Learned estimates of DFT results for possibly hypothetical materials (not first-principles results).

At the ML-RPBE level, a hexagonal SnTaTiC(10-11) slab (P63mc, hexagonal) shows an adsorption energy of S by RPBE of -2.40 eV.
At the ML-RPBE level, the (110) surface of BaMgRhAl2 (P4/mmm) shows an adsorption energy of N by RPBE of -0.72 eV.
At the ML model of the study of adsorption in HSE06+D4 (starting from r2SCAN's structures) level, the (021) surface of Sb4Te3Se3 (Pmc21) shows an adsorption energy of H by HSE06+D4 of 0.52 eV.
According to ML-RPBE, an orthorhombic Ir3B4(112) slab (Immm, orthorhombic) has an adsorption energy of C by RPBE of 2.61 eV.
According to ML-RPBE, a rhombohedral AlCaSr2(0001) slab (R3m, rhombohedral) has an adsorption energy of O by RPBE of -2.43 eV.
According to ML-r2SCAN meta-GGA, the (001) surface of Ir3Pt4Ge (I4/mmm) has an adsorption energy of H by r2SCAN of -0.44 eV.
At the ML-BEEF-vdW, on RPBE's structures level, an orthorhombic PdCuSe2(001) slab (Pmna, orthorhombic) shows an adsorption energy of S by BEEF-vdW of 0.49 eV.
At the ML-RPBE level, an orthorhombic Ta2IrAlO8(010) slab (Cmm2, orthorhombic) shows an adsorption energy of OOH by RPBE of 3.32 eV.
At the ML model of the study of adsorption in HSE06+D4 (starting from r2SCAN's structures) level, a hexagonal AuRbTe(10-14) slab (P63/mmc, hexagonal) shows an adsorption energy of NH3 by HSE06+D4 of -0.77 eV.
At the ML-RPBE level, the (100) surface of HfSnGe3Os2Ru2 (Fm-3m) shows an adsorption energy of H by RPBE of -0.53 eV.
At the ML-r2SCAN meta-GGA level, a rhombohedral Ni2Sc7La7S12(11-20) slab (R-3, rhombohedral) shows an adsorption energy of CO by r2SCAN of -2.25 eV.
At the ML-r2SCAN meta-GGA level, the (011) surface of Zr2SiO6 (P-1) shows an adsorption energy of H by r2SCAN of 1.34 eV.